Ga$_{3}$Bi is characterized by an ML-estimated lattice thermal conductivity κ_L of 0.8 W m⁻¹ K⁻¹.

MgAs2Ge is characterized by an ML-estimated lattice thermal conductivity κ_L of 11 W m⁻¹ K⁻¹.